Surrogate-model predictions

ML-predicted r2SCAN+rVV10 predicts that D022 NbGa3(101) on a NaTl-type LiGa(110) substrate has a work of separation of 2.11 J/m². ML-predicted r2SCAN+rVV10 predicts that hexagonal Ta2GaC(0001) on a tetragonal AgTcO4(101) substrate (remark: this method failed a lab check: work of separation) has a work of separation of 3.93 J/m². ML-predicted r2SCAN+rVV10 predicts that La(111) on top of B-terminated MgB2(10−14) (aluminium diboride structure) (remark: this method has passed no lab check, and failed one on pairs that react) has a work of separation of 2.48 J/m². ML-predicted r2SCAN+rVV10 gives cubic V3Ge(110) on a half-Heusler VFeSb(110) substrate (remark: this method failed a lab check: work of separation) a work of separation of 4.06 J/m². ML-predicted r2SCAN+rVV10 predicts that tetragonal CdAs2(100) on a rhombohedral MoS2(0001) substrate has a work of separation of 0.41 J/m². ML-predicted r2SCAN+rVV10 gives cubic VN(100) on a rock-salt TbAs(100) substrate a work of separation of 1.28 J/m². ML-predicted r2SCAN+rVV10 predicts that tetragonal Ta2B(211) on a cubic LaSe(100) substrate has a work of separation of 2.2 J/m². ML-predicted r2SCAN+rVV10 predicts that Fd-3m LaPt2(100) on P4/nmm SnO(001) (remark: this method failed a lab check: work of separation) has a work of separation of 1.52 J/m². ML-predicted r2SCAN+rVV10 gives rhombohedral LiPb(10-11) on a fluorite CaF2(110) substrate (remark: this method failed a lab check: work of separation) a work of separation of 0.87 J/m². ML-predicted r2SCAN+rVV10 predicts that Pd(001) on top of RhSi(001) (FeSi structure) (remark: this method has passed no lab check, and failed one on pairs that react) has a work of separation of 3.54 J/m². ML-predicted r2SCAN+rVV10 predicts that Pm-3n Nb3Te(100) on Pm-3m Ni3Si(100) has a work of separation of 4.3 J/m². ML-predicted r2SCAN+rVV10 predicts that P6322 Ni3N(0001) on Im-3m Mo(110) has a work of separation of 5.36 J/m².